Estimated by a model fitted to DFT

C15 ScNi2(110) on orthorhombic CaB2O4(001) by estimated r2SCAN+rVV10 (remark: this method failed a lab check: work of separation) → work of separation 1.03 J/m²
B2 HoRh(110) on tetragonal PdS(110) by estimated r2SCAN+rVV10 (remark: this method failed a lab check: work of separation) → work of separation 3.02 J/m²
P63/mmc CrSb(0001) on P213 PdGa(111) by estimated r2SCAN+rVV10 → work of separation 2.67 J/m²
P-6m2 MoP(10-11) on P-3m1 SrMg2N2(0001) by estimated r2SCAN+rVV10 (remark: this method failed a lab check: work of separation) → work of separation 1.99 J/m²
P63/mmc RhTe(10-10) on P63/mmc InGaO3(0001) by estimated r2SCAN+rVV10 (remark: this method failed a lab check: work of separation) → work of separation 0.74 J/m²
Pm-3m LaB6(111) on R-3m Bi3Se4(0001) by estimated r2SCAN+rVV10 → work of separation 0.39 J/m²
α-Ti3AlC2(0001) on cubic HoTl(110) by estimated r2SCAN+rVV10 → work of separation 3.1 J/m²
cubic YMg(111) on cubic Ir(100) by estimated r2SCAN+rVV10 → work of separation 4.5 J/m²